Q: What does ML-RPBE give for the (203) surface of tetragonal CrInCuAuSe6 (P4/nmm)?
A: The RPBE ΔE_ads(*C) is 3.8 eV.

Task: estimate the ML-r2SCAN meta-GGA result for the (100) surface of tetragonal Zr8Co7Bi8Ir (P4/mmm).
Answer: E_ad of F using r²SCAN -2.3 eV

Q: What does ML-r2SCAN meta-GGA give for the (0001) surface of hexagonal RuPt3Sn12 (P-6m2)?
A: The E_ad of H using r²SCAN is 0.0 eV.

Q: What does ML-RPBE give for the (100) surface of orthorhombic HfGeO4 (Cmmm)?
A: The RPBE ΔE_ads(*H) is 0.1 eV.

Q: What does ML-r2SCAN meta-GGA give for the (101) surface of orthorhombic Y2Rh3Ge5 (Ibam)?
A: The E_ad of S using r²SCAN is -1.6 eV.

Q: What does ML-RPBE give for the (101) surface of Tl2AgPdCl6 (I4/m)?
A: The RPBE ΔE_ads(*C) is 4.5 eV.

Q: What does ML-r2SCAN meta-GGA give for the (101) surface of orthorhombic TiV3Pr (Pnma)?
A: The E_ad of H using r²SCAN is -1.1 eV.

Q: What does ML-BEEF-vdW, on RPBE's structures give for the (010) surface of orthorhombic NbGaSi (Cmcm)?
A: The ΔE_ads of H* (DFT, BEEF-vdW) is 0.0 eV.

Task: estimate the ML model of the study of adsorption in HSE06+D4 (starting from r2SCAN's structures) result for the (01-13) surface of trigonal Zr5NbSnTe13Rh2 (P3m1).
Answer: energy change on hydrogen adsorption using the HSE06 hybrid functional with Grimme's D4 dispersion -0.5 eV

Task: estimate the ML-r2SCAN meta-GGA result for the (110) surface of monoclinic Sr2Pd2Sb (C2/c).
Answer: E_ad of O using r²SCAN -1.2 eV

Task: estimate the ML-r2SCAN meta-GGA result for the (101) surface of orthorhombic SrAgAu (Imma).
Answer: E_ad of H using r²SCAN -0.4 eV

Task: estimate the ML-r2SCAN meta-GGA result for the (10-10) surface of hexagonal LaAu (P63/mmc).
Answer: E_ad of H using r²SCAN -0.7 eV

Task: estimate the ML-RPBE result for the (110) surface of Nb5Sb4 (I4/m).
Answer: adsorption energy of OH calculated with the RPBE functional -0.6 eV

Q: What does ML-RPBE give for the (11-2) surface of V4ThN (C2/m)?
A: The adsorption energy of CO calculated with the RPBE functional is -2.6 eV.

Task: estimate the ML-RPBE result for the (100) surface of cubic Li3AuN (Pm-3m).
Answer: RPBE ΔE_ads(*H) -0.6 eV

Q: What does ML-RPBE give for the (101) surface of tetragonal CaYIn6 (P4/mmm)?
A: The adsorption energy of OOH calculated with the RPBE functional is 2.4 eV.

Q: What does ML-r2SCAN meta-GGA give for the (010) surface of orthorhombic Mn2IrB2 (Pnnm)?
A: The E_ad of N using r²SCAN is -0.8 eV.

Task: estimate the ML-r2SCAN meta-GGA result for the (100) surface of cubic Cu3MoTe4 (P-43m).
Answer: E_ad of H using r²SCAN 0.3 eV

Task: estimate the ML model of the study of adsorption in HSE06 (starting from r2SCAN+rVV10's structures) result for the (111) surface of orthorhombic VB (Cmcm).
Answer: HSE06-calculated hydrogen adsorption energy ΔE_H -0.9 eV

Task: estimate the ML-RPBE result for the (112) surface of tetragonal Ca5Ge3 (I4/mcm).
Answer: RPBE ΔE_ads(*H) -0.7 eV

Q: What does an ML model of the study of adsorption in HSE06+D4 (starting from r2SCAN's structures) give for the (100) surface of monoclinic Ca4Pd (P2/m)?
A: The ΔE_ads(OH) at the HSE06-D4 level is -2.5 eV.

Q: What does ML-r2SCAN meta-GGA give for the (001) surface of tetragonal Zr3Si (P42/n)?
A: The DFT-r2SCAN CH3 adsorption energy is -0.5 eV.

Task: estimate the ML model of the study of adsorption in HSE06 (starting from r2SCAN+rVV10's structures) result for the (114) surface of tetragonal TaAg3Pd4 (I4/mmm).
Answer: HSE06-calculated sulfur adsorption energy ΔE_S -1.8 eV

Task: estimate the ML-RPBE result for the (011) surface of Zn3In8HgTe12S4 (P1).
Answer: RPBE ΔE_ads(*H) 0.4 eV